Surrogate-model predictions

MgCu2(111) deposited on NbSe2(0001) was studied in ML-predicted r2SCAN+rVV10, where its ideal work of separation equals 1.6 J/m².
Within ML-predicted r2SCAN+rVV10, CuTe(001) deposited on ScPt(111) is found to have an ideal work of separation of 1.5 J/m².